Properties predicted by machine learning for real and hypothetical materials.

At the ML-r²SCAN level, La in Ni at 450 K shows a free energy of segregation to grain boundaries of -2.20 eV.